R-3m KLaS2(10-14) on P-3m1 Nd2O3(0001); ML-r2SCAN+rVV10 with HSE06 band edges (remark: 4f levels left out); valence offset (film less substrate) 0.9 eV
Ca3MgNb2O9 in P-3m1; ML-r2SCAN meta-GGA; static permittivity 66
PbMnCl6 in C2/c, Pb migration by the vacancy mechanism, charge: 2, path: the easiest; ML-r2SCAN+U+rVV10 on a learned potential's paths; migration barrier 1.3 eV
ZrSi on amorphous HfO2 with 7 O/nm² between them; ML-r2SCAN meta-GGA (remark: a learned potential made the glass); unrelaxed work of separation 3.1 J/m²
orthorhombic ScAlN2 (110) [wurtzite (10-10)] on orthorhombic Sb2S3 (100); ML-r2SCAN+rVV10 with HSE06 band edges; valence offset (film less substrate) -0.7 eV
CsLiAc2O4 in Cmcm, at 300 K; ML-r2SCAN meta-GGA; isotopically pure lattice thermal conductivity 2.3 W/(m K)
Au2GePd8 (1 0 3) in P4/mmm; ML-r2SCAN meta-GGA; work function 5.0 eV
a-SiO2/a-HfO2 interface with Lu–Te oxide interlayer (cation ratio 75:25); ML-r2SCAN meta-GGA (remark: a learned potential made the glass; this method failed a lab check; the HfO2 is largely crystalline); threshold shift -0.32 V
Be0.8Si0.2O1.2/Ge; ML-r2SCAN with hybrid band edges (remark: a learned potential made the glass; this method failed a lab check); electron barrier 4.1 eV
V2C on 6H-SiC (000-1); ML-r2SCAN with HSE06 band edges (remark: this method failed a lab check); electron barrier 1.3 eV
ordered Mg0.75Hg0.25S in P-43m, Al_Mg; ML-HSE06 hybrid DFT (remark: further charges may be stable); transition level above valence band (+1/0) 3.0 eV
CLiN3Ti3 in Pmmm; ML-r2SCAN meta-GGA; shear modulus 177 GPa
monolayer MoSSe (Se side down) on Ru(10-10); ML-r2SCAN+rVV10 with HSE06 band edges (remark: this method failed a lab check); electron barrier 1.0 eV
Ge6Li2Pd4Pt29 in P4/mmm; ML-r2SCAN meta-GGA; energy of formation -0.3 eV per atom
B2 TiRe (110)/tetragonal SnO2 (100) contact; ML-r2SCAN+rVV10 with HSE06 band edges (remark: this method failed a lab check); electron barrier -0.5 eV
Ba in Ta at 550 K; ML-r2SCAN meta-GGA; free energy of segregation to grain boundaries -1.7 eV